{"formula": "amorphous Mg73Ca27 oxide", "xc": "ML-r²SCAN+rVV10", "remark": "a learned potential made the glass", "formation energy [eV/atom]": -2.87}
{"formula": "amorphous yttrium-aluminum-boron (78 at.% Y, 8 at.% Al and 14 at.% B)", "xc": "ML-r2SCAN meta-GGA", "remark": "a learned potential made the glass", "formation energy [eV/atom]": -0.02}
{"formula": "amorphous In47Zn38Ga15 oxide", "xc": "ML-r²SCAN+rVV10", "remark": "a learned potential made the glass", "formation energy [eV/atom]": -1.73}
{"formula": "non-crystalline Ge₂₃.₃Nb₄.₉Ti₃Bi₁.₆O₆₇.₂", "xc": "ML-r²SCAN+rVV10", "remark": "a learned potential made the glass", "formation energy [eV/atom]": -2.02}
{"formula": "non-crystalline Si₂₉B₄.₂Na₁.₇O₆₅.₁", "xc": "ML-r²SCAN+rVV10", "remark": "a learned potential made the glass", "formation energy [eV/atom]": -2.91}
{"formula": "non-crystalline Si₂₉.₆Sr₅.₆O₆₄.₈", "xc": "ML-r²SCAN+rVV10", "remark": "a learned potential made the glass", "formation energy [eV/atom]": -3.04}
{"formula": "amorphous B32K25Si23Fe20 oxide", "xc": "ML-r²SCAN+rVV10", "remark": "a learned potential made the glass", "formation energy [eV/atom]": -2.56}
{"formula": "non-crystalline Ti₂₂.₃Te₇Hf₄O₆₆.₇", "xc": "ML-r²SCAN+rVV10", "remark": "a learned potential made the glass", "formation energy [eV/atom]": -2.89}
{"formula": "non-crystalline germanium-arsenic-selenium (39 at.% Ge, 27 at.% As and 34 at.% Se)", "xc": "ML-r²SCAN+rVV10", "remark": "a learned potential made the glass", "formation energy [eV/atom]": -0.04}
{"formula": "non-crystalline Sn₂₁Ge₈.₉In₂.₇Zn₁.₇O₆₅.₆", "xc": "ML-r²SCAN+rVV10", "remark": "a learned potential made the glass", "formation energy [eV/atom]": -1.71}
{"formula": "non-crystalline Al₂₂.₆W₇.₄Y₇O₅₅.₄N₇.₆", "xc": "ML-r²SCAN+rVV10", "remark": "a learned potential made the glass", "formation energy [eV/atom]": -2.88}
{"formula": "non-crystalline Al₁₅.₂Sn₁₄.₁Ge₅.₄In₁.₄O₆₃.₉", "xc": "ML-r²SCAN+rVV10", "remark": "a learned potential made the glass", "formation energy [eV/atom]": -2.29}